Q: What does ML-HSE06 + spin-orbit coupling give for a ZnCdS (Zn content 50%)/GaAsP (P content 87.5%) heterostructure, coherently strained to (001)-oriented InP (remark: this method failed a lab check)?
A: The valence band lineup (Zn0.5Cd0.5S measured from GaAs0.125P0.875) is -1.16 eV.

Q: What does ML-HSE06 + spin-orbit coupling give for an AlGaAs (Al content 62.5%)/ZnMgS (Zn content 12.5%) heterostructure, coherently strained to (001)-oriented InP (remark: this method failed a lab check)?
A: The valence band lineup (Al0.625Ga0.375As measured from Zn0.125Mg0.875S) is 2.08 eV.

Task: estimate the ML-HSE06 + spin-orbit coupling result for an AlPSb (Sb content 6.25%)/GaP heterostructure, coherently strained to (110)-oriented Al0.125Ga0.875As (remark: this method failed a lab check).
Answer: valence band lineup (AlP0.9375Sb0.0625 measured from GaP) -0.33 eV

Q: What does ML-HSE06 + spin-orbit coupling give for a Mg0.125Cd0.125Zn0.75O/AlN heterostructure, coherently strained to (0001)-oriented GaN (remark: this method failed a lab check)?
A: The valence band lineup (Mg0.125Cd0.125Zn0.75O measured from AlN) is 0.57 eV.

Q: What does ML-HSE06 + spin-orbit coupling give for a CdTe/CdMgTe (Cd content 18.75%) heterostructure, coherently strained to (001)-oriented CdTe (remark: this method failed a lab check)?
A: The valence band lineup (CdTe measured from Cd0.1875Mg0.8125Te) is 0.52 eV.

Task: estimate the ML-HSE06 + spin-orbit coupling result for Hg0.6875Cd0.0625Mg0.25S0.6875Te0.3125/In0.3125Al0.6875P0.125Sb0.875 on ZnTe(001) (remark: this method failed a lab check).
Answer: valence band lineup (Hg0.6875Cd0.0625Mg0.25S0.6875Te0.3125 measured from In0.3125Al0.6875P0.125Sb0.875) -0.76 eV

Q: What does ML-HSE06 + spin-orbit coupling give for an AlGaAs (Al content 12.5%)/CdMgS (Cd content 31.25%) heterostructure, coherently strained to (001)-oriented ZnSe (remark: this method failed a lab check)?
A: The valence band lineup (Al0.125Ga0.875As measured from Cd0.3125Mg0.6875S) is 2.08 eV.

Q: What does ML-HSE06 + spin-orbit coupling give for an In0.75Ga0.25As0.75Sb0.25/ZnTe heterostructure, coherently strained to (001)-oriented GaAs (remark: this method failed a lab check)?
A: The valence band lineup (In0.75Ga0.25As0.75Sb0.25 measured from ZnTe) is 0.29 eV.

Q: What does ML-HSE06 + spin-orbit coupling give for an Al0.0625Ga0.9375As0.5625Sb0.4375/In0.5Al0.3125Ga0.1875As heterostructure, coherently strained to (001)-oriented InP (remark: this method failed a lab check)?
A: The valence band lineup (Al0.0625Ga0.9375As0.5625Sb0.4375 measured from In0.5Al0.3125Ga0.1875As) is 0.51 eV.

Task: estimate the ML-HSE06 + spin-orbit coupling result for an InGaAs (In content 68.75%)/CdMgSe (Cd content 12.5%) heterostructure, coherently strained to (110)-oriented InP (remark: this method failed a lab check).
Answer: valence band lineup (In0.6875Ga0.3125As measured from Cd0.125Mg0.875Se) 1.74 eV

Task: estimate the ML-HSE06 + spin-orbit coupling result for a GaSb/In0.5625Ga0.4375As0.8125Sb0.1875 heterostructure, coherently strained to (001)-oriented GaAs0.25Sb0.75 (remark: this method failed a lab check).
Answer: valence band lineup (GaSb measured from In0.5625Ga0.4375As0.8125Sb0.1875) 0.50 eV

Q: What does ML-HSE06 + spin-orbit coupling give for an InGaP (In content 37.5%)/AlAs heterostructure, coherently strained to (110)-oriented GaAs0.25P0.75 (remark: this method failed a lab check)?
A: The valence band lineup (In0.375Ga0.625P measured from AlAs) is 0.05 eV.

Q: What does ML-HSE06 + spin-orbit coupling give for an InAlAs (In content 6.25%)/HgZnS (Hg content 37.5%) heterostructure, coherently strained to (110)-oriented GaAs (remark: this method failed a lab check)?
A: The valence band lineup (In0.0625Al0.9375As measured from Hg0.375Zn0.625S) is 0.74 eV.

Q: What does ML-HSE06 + spin-orbit coupling give for a GaN/GaN heterostructure, coherently strained to (10−10)-oriented ZnO (remark: this method failed a lab check)?
A: The valence band lineup (first layer measured from the second layer) is -0.02 eV.

Q: What does ML-HSE06 + spin-orbit coupling give for a Hg0.6875Cd0.3125S0.8125Se0.1875/In0.75Al0.1875Ga0.0625As0.75Sb0.25 heterostructure, coherently strained to (001)-oriented GaAs0.875Sb0.125 (remark: this method failed a lab check)?
A: The valence band lineup (Hg0.6875Cd0.3125S0.8125Se0.1875 measured from In0.75Al0.1875Ga0.0625As0.75Sb0.25) is -0.97 eV.

Task: estimate the ML-HSE06 + spin-orbit coupling result for a GeSn (Sn content 12.5%)/AlAsP (P content 93.75%) heterostructure, coherently strained to (001)-oriented GaAs (remark: this method failed a lab check).
Answer: valence band lineup (Ge0.875Sn0.125 measured from AlAs0.0625P0.9375) 1.74 eV